Properties predicted by machine learning for materials that may not exist (not first-principles results):

compound & space group & theory & remark & result \\
\hline
Sc$_3$Au$_2$Sb$_4$ & C2/m & ML-r2SCAN+rVV10 & - & predicted band gap E$_g$ 0.00 eV \\
amorphous In$_2$O$_3$-ZnO-SnO$_2$ (molar ratio 39.9:30.8:29.4) & - & ML-r2SCAN+rVV10 & a learned potential made the glass & formation energy per atom (E$_{form}$) -1.73 eV per atom \\